Surrogate-model predictions

When Ru migration by the interstitial mechanism in SiC [F-43m] (3C, charge 0) is calculated with ML-predicted r2SCAN, the migration barrier is 2.27 eV.
When Lu(Hf)–N(O) in baddeleyite-type HfO₂ is calculated with ML-HSE06, the pair binding energy (Lu(Hf)′ + N(O)•••• ⇌ (Lu(Hf)–N(O))•••, > 0 is attractive) is 1.2 eV.
When Ag on a lattice site next to the vanadium interstitial in diamond cubic Si is calculated with ML-estimated HSE06 (remark: shallow levels aren't counted), the ε(0/−1) − Ev is 0.92 eV.
When Sn on Si's site next to a vacancy of Ge in zinc-blende SiGe [F-43m] (an ordered alloy) is calculated with ML-HSE06 (remark: shallow levels aren't counted), the ε(0/−1) − Ev is 0.5 eV.
When Li(Zr)–Kᵢ in ordered Hf₀.₅Zr₀.₅O₂ [Pc, No. 7] (alloy in an ordered configuration) is calculated with ML-estimated HSE06, the pair binding energy (neutral pair from neutral constituents, > 0 is attractive) is 5.5 eV.
We ran ML-HSE06 on Vac(Ga)–Vac(In) in CuAu-I ordered In₀.₅Ga₀.₅As [P4̄m2, No. 115] (alloy in an ordered configuration) and found that its pair binding energy (neutral pair from neutral constituents, > 0 is attractive) is 1.31 eV.
We ran ML-estimated HSE06 on Be(Al)–Oᵢ in sapphire (Al₂O₃) and found that its pair binding energy (neutral pair from neutral constituents, > 0 is attractive) is 1.6 eV.
When Mn migration by the interstitial mechanism in AlN [P63mc] (wurtzite, charge +2) is calculated with ML-estimated r2SCAN, the migration barrier is 2.07 eV.
We ran ML-estimated HSE06 on As(S)–Sr(Mo) in 2H-MoS₂ (remark: shallow levels aren't counted) and found that its ε(0/−1) − Ev is 0.5 eV.
We ran ML-predicted HSE06 on In(Ga)–Lu(Ga) in wurtzite GaN [P6₃mc, No. 186] and found that its pair binding energy (neutral pair from neutral constituents, > 0 is attractive) is -0.04 eV.
When C(O)–Mo(Zr) in m-ZrO₂ is calculated with ML-HSE06 (remark: shallow levels aren't counted), the ε(−1/−2) − Ev is 4.39 eV.
When P(B)–Si(B) in hexagonal BN is calculated with ML-estimated HSE06, the pair binding energy (P(B)× + Si(B)′ ⇌ (P(B)–Si(B))′, > 0 is attractive) is 0.94 eV.
We ran estimated HSE06 on Li(Si)–Cuᵢ in α-quartz SiO₂ and found that its pair binding energy (Li(Si)′′′ + Cuᵢ• ⇌ (Li(Si)–Cuᵢ)′′, > 0 is attractive) is 3.71 eV.
We ran surrogate HSE06 on As(Si)–Ga(Si) in β-Si₃N₄ (remark: shallow levels aren't counted) and found that its Ec − ε(+1/0) is 5.74 eV.
When H on C's site next to interstitial Li in C [Fd-3m] is calculated with ML-HSE06, the pair binding energy (neutral pair from neutral constituents, > 0 is attractive) is 7.32 eV.
We ran surrogate HSE06 on Na(W)–P(S) in tungstenite (WS₂) [P6₃/mmc, No. 194] and found that its pair binding energy (Na(W)′ + P(S)× + h⁺ ⇌ (Na(W)–P(S))×, > 0 is attractive) is 1.23 eV.